Learned estimates of DFT results for materials that may not exist (not simulated directly):

Task: estimate the ML-LDA result for Sr4Nb9O16 (Fmm2).
Answer: predicted band gap 0.00 eV